Estimated by a model fitted to DFT

According to ML-estimated HSE06, a complex of sodium replacing a silicon atom and a V_C vacancy in 3C-SiC (F-43m) has a neutral complex dissociation energy of 6.07 eV.